{"compound": "AsS3Sb(001) surface", "space_group": "#62", "system": "from the bulk band edges", "method": "ML-r2SCAN+rVV10", "ionization energy [eV]": 5.6}